Surrogate-model predictions.

ML-DFT-HSE06 run on Ag2Si (space group Pnma) finished: estimated band gap = 0.0 eV